Surrogate-model predictions

surrogate HSE06 gives the sodium–sodium complex (Na_i–Na_i) in monoclinic hafnium oxide a pairing energy for Na_i[0] + Na_i[0] → (Na_i-Na_i)[0] (energy released on pairing) of 0.59 eV.